A fitted model's guesses (not calculations)

Ca3P3Zn (space group C2/m) | ML-HSE | estimated VBM–CBM gap 0.9 eV
As4Cd2Sn (space group Pnma) | ML-G0W0 with spin-orbit coupling | estimated VBM–CBM gap 0.7 eV